Estimated by a model fitted to DFT

Within surrogate HSE06, scandium substituting for silicon beside substitutional chlorine on the carbon sublattice in 4H-SiC is found to have a binding energy of the neutral pair of 3.44 eV.
Within ML-predicted HSE06, Ti on Ga's site next to Ti on Ga's site in beta-Ga2O3 in C2/m is found to have a neutral binding energy of 0 eV.
Within ML-predicted HSE06, one Cd atom in place of a host Al atom in the first coordination shell of one Mg atom in place of a host Al atom in wurtzite AlN is found to have a binding energy in the neutral charge state of 0.24 eV.
N on Si's site next to interstitial Cu in diamond cubic Si was studied in surrogate HSE06, where its neutral complex dissociation energy equals 1.62 eV.
Mg substituting for Zr next to an extra, interstitial C atom in monoclinic ZrO2 was studied in estimated HSE06, where its charge-conserving binding energy for Mg_Zr(-2) + C_i(+1) → Mg_Zr–C_i(-1) equals 1.34 eV.
Within estimated HSE06, F occupying one As site with a vacancy left by a missing As atom as its nearest neighbour in cubic BAs in F-43m is found to have an association energy for F_As(+1) + v_As(+1) → F_As–v_As(+2) of 0.53 eV.
Be on Hf's site next to a vacancy of Si in HfSiO4 in I41/amd was studied in ML-predicted HSE06, where its equilibrium binding energy at mid-gap equals -1.56 eV.
La on Si's site next to O on N's site in β-Si3N4 was studied in ML-estimated HSE06, where its binding energy associated with La_Si(-1) + O_N(-3) → La_Si–O_N(-4) equals -0.35 eV.